Machine-learning estimates for known or invented materials

amorphous 87HfO2·9.3TiO2·3.6Ta2O5 by ML-r2SCAN+rVV10 (remark: a learned potential made the glass) => formation energy per atom (E_form) -3.65 eV per atom
a-Ge23As48Te29 by ML-r2SCAN+rVV10 (remark: a learned potential made the glass) => formation energy per atom (E_form) 0.10 eV per atom
Zr63C37 metallic glass (ρ = 2.441 g/cm³) by ML-r2SCAN+rVV10 (remark: a learned potential made the glass) => formation energy per atom (E_form) -0.32 eV per atom
amorphous 63.1Al2O3·31.1Ta2O5·5.8TiO2 by ML-r2SCAN+rVV10 (remark: a learned potential made the glass) => formation energy per atom (E_form) -3.15 eV per atom
a-Ge19As29P19S33 by ML-r2SCAN+rVV10 (remark: a learned potential made the glass) => formation energy per atom (E_form) -0.04 eV per atom
a-Ge43Te32S25 by ML-r2SCAN+rVV10 (remark: a learned potential made the glass) => formation energy per atom (E_form) -0.05 eV per atom
a-TaO1.438N0.708 by ML-r2SCAN+rVV10 (remark: a learned potential made the glass) => formation energy per atom (E_form) -2.42 eV per atom
a-B18C82 (ρ = 2.933 g/cm³) by ML-r2SCAN+rVV10 (remark: a learned potential made the glass) => formation energy per atom (E_form) 0.57 eV per atom
amorphous Ga42Al32Zr26 oxynitride with 13% N by ML-r2SCAN+rVV10 (remark: a learned potential made the glass) => formation energy per atom (E_form) -2.62 eV per atom
amorphous 55.3HfO2·17.6Al2O3·27.1ZrO2 by ML-r2SCAN+rVV10 (remark: a learned potential made the glass) => formation energy per atom (E_form) -3.58 eV per atom
a-Ti8Te34S58 by ML-r2SCAN+rVV10 (remark: a learned potential made the glass) => formation energy per atom (E_form) -0.08 eV per atom
amorphous 73Al2O3·21B2O3·6La2O3 by ML-r2SCAN+rVV10 (remark: a learned potential made the glass) => formation energy per atom (E_form) -3.13 eV per atom
a-Si62H38 (at.%, ρ = 1.916 g/cm³) by ML-r2SCAN+rVV10 (remark: a learned potential made the glass) => formation energy per atom (E_form) 0.20 eV per atom
amorphous 53.9SiO2·14.4La2O3·26.3TiO2·5.4Al2O3 by ML-r2SCAN+rVV10 (remark: a learned potential made the glass) => formation energy per atom (E_form) -3.28 eV per atom
a-Co82P3H15 by ML-DFT (r2SCAN) (remark: a learned potential made the glass) => formation energy per atom (E_form) 0.07 eV per atom
amorphous Al52Ba48 oxide by ML-r2SCAN+rVV10 (remark: a learned potential made the glass) => formation energy per atom (E_form) -3.21 eV per atom
amorphous 64Al2O3·36La2O3 by ML-r2SCAN+rVV10 (remark: a learned potential made the glass) => formation energy per atom (E_form) -3.45 eV per atom
amorphous C92B8 at 3.021 g/cm³ by ML-r2SCAN+rVV10 (remark: a learned potential made the glass) => formation energy per atom (E_form) 0.57 eV per atom
Fe64Nb13Si23 metallic glass by ML-DFT (r2SCAN) (remark: a learned potential made the glass) => formation energy per atom (E_form) -0.09 eV per atom
a-La46C37S17 (ρ = 2.476 g/cm³) by ML-r2SCAN+rVV10 (remark: a learned potential made the glass) => formation energy per atom (E_form) -0.81 eV per atom
amorphous 83.7TiO2·8.7Nb2O5·7.6PbO by ML-r2SCAN+rVV10 (remark: a learned potential made the glass) => formation energy per atom (E_form) -3.14 eV per atom
a-Ge50As17Se16S17 by ML-r2SCAN+rVV10 (remark: a learned potential made the glass) => formation energy per atom (E_form) -0.04 eV per atom
a-Hf34Te66 by ML-r2SCAN+rVV10 (remark: a learned potential made the glass) => formation energy per atom (E_form) -0.68 eV per atom
amorphous Fe36Co45Ta19 by ML-DFT (r2SCAN) (remark: a learned potential made the glass) => formation energy per atom (E_form) 0.06 eV per atom